Estimated by a model fitted to DFT

Calculations on Pm-3m BaMoO3(111) on P4/nmm BiOI(001) with surrogate r2SCAN+rVV10 (remark: this method failed a lab check: work of separation) yield a work of separation of 1.07 J/m².
Calculations on Fddd RuGa2(001) on P63mc PbI2(0001) with surrogate r2SCAN+rVV10 yield a work of separation of 0.62 J/m².
With surrogate r2SCAN+rVV10, we obtain for CuZn(110) on NbN(001) (rock salt structure) (remark: this method has passed no lab check, and failed one on pairs that react) a work of separation of 1.81 J/m².
Calculations on tetragonal NbTe4 (110) deposited on A15 Cr3Si (100) with surrogate r2SCAN+rVV10 yield a work of separation of 2.23 J/m².
Calculations on Pd (001) bonded to HfO2 (101) (tetragonal zirconia type) with surrogate r2SCAN+rVV10 (remark: this method failed a lab check: a work of adhesion's change between two substrates) yield a work of separation of 1.36 J/m².
Calculations on rhombohedral TlBiS2 (0001) deposited on orthorhombic BaI2 (101) with surrogate r2SCAN+rVV10 yield a work of separation of 0.25 J/m².
Calculations on Cu3Au-type VIr3 (111) deposited on cubic LaNi2 (111) with surrogate r2SCAN+rVV10 yield a work of separation of 3.65 J/m².
Calculations on orthorhombic Ti6Ge5 (110) deposited on B35 CoSn (20-21) with surrogate r2SCAN+rVV10 yield a work of separation of 3.58 J/m².